Machine-learning estimates, not calculations

surrogate DFT-HSE06 gives the O_i–P_Hf center in monoclinic HfO2 a binding energy (positive if they attract) (between neutral defects) of 2.27 eV.